Machine-learning estimates, not calculations

Within ML-HSE06, a complex of substitutional Ca on the Hf sublattice and a Na atom occupying a Hf site in monoclinic HfO2 (P21/c) is found to have an association energy for Ca_Hf(0) + Na_Hf(0) → Ca_Hf–Na_Hf(0) of 1.13 eV.